Properties predicted by machine learning for materials that may not exist (not first-principles results):

a film of cubic NbN(100) on CdF2(111), coincidence cell 3 was studied in ML-r²SCAN+rVV10 with HSE06 band edges (remark: this method failed a lab check), where its barrier height ΦBn equals 0.0 eV.
Within ML-r²SCAN+rVV10 with HSE06 band edges, a film of TaNi2(001) on BP(110) (remark: this method failed a lab check) is found to have a barrier height ΦBn of 1.2 eV.
a film of CoSn(0001) on InGaO3(10-10) was studied in ML-r²SCAN+rVV10 with HSE06 band edges (remark: this method failed a lab check), where its barrier height ΦBn equals 0.4 eV.
a film of MoC(10-10) on MgAl2O4(110), coincidence cell 3 was studied in ML-r²SCAN+rVV10 with HSE06 band edges (remark: this method failed a lab check), where its barrier height ΦBn equals 3.5 eV.
a film of SrMg(100) on YInO3(11-20) was studied in ML-r²SCAN+rVV10 with HSE06 band edges (remark: this method failed a lab check), where its barrier height ΦBn equals -0.1 eV.
Within ML-r²SCAN+rVV10 with HSE06 band edges, a film of HfRu(110) on Te(10-10), coincidence cell 2 (remark: this method failed a lab check) is found to have a barrier height ΦBn of 0.3 eV.
a film of CuAl(11-2) on ferroelectric orthorhombic HfO2(100), coincidence cell 2 was studied in ML-r²SCAN+rVV10 with HSE06 band edges (remark: this method failed a lab check), where its barrier height ΦBn equals 1.3 eV.
a film of Cu(110) on MgBr2(0001) was studied in ML-r²SCAN+rVV10 with HSE06 band edges (remark: this method failed a lab check), where its barrier height ΦBn equals 1.1 eV.
Within ML-r²SCAN+rVV10 with HSE06 band edges, Fm-3m Ca(111) on Fddd RuAl2(001) (remark: this method failed a lab check) is found to have a barrier height ΦBn of 0.8 eV.
a film of Cu3Au(100) on NdAlO3(11-20) was studied in ML-r²SCAN+rVV10 with HSE06 band edges (remark: this method failed a lab check; 4f levels left out), where its barrier height ΦBn equals 1.8 eV.
a film of TiAl3(112) on cubic BN(100) was studied in ML-r²SCAN+rVV10 with HSE06 band edges (remark: this method failed a lab check), where its barrier height ΦBn equals 2.9 eV.
Within ML-r²SCAN+rVV10 with HSE06 band edges, I4/mmm ZrH2(112) on C2/m In2Ge2O7(111) (remark: this method failed a lab check) is found to have a barrier height ΦBn of 0.0 eV.
a film of Cr2AlC(0001) on MgWO4(010) was studied in ML-r²SCAN+rVV10 with HSE06 band edges (remark: this method failed a lab check), where its barrier height ΦBn equals 0.5 eV.
Within ML-r²SCAN+rVV10 with HSE06 band edges, a film of Ni3Si(110) on Cu2HgSiS4(010) (remark: this method failed a lab check) is found to have a barrier height ΦBn of 0.7 eV.
Within ML-r²SCAN+rVV10 with HSE06 band edges, a film of ZrN(100) on cubic PbTiO3(100), coincidence cell 2 (remark: this method failed a lab check) is found to have a barrier height ΦBn of 0.0 eV.
Within ML-r²SCAN+rVV10 with HSE06 band edges, Cmcm TiSi2(021) on R3m MoS2(0001) (remark: this method failed a lab check) is found to have a barrier height ΦBn of 0.6 eV.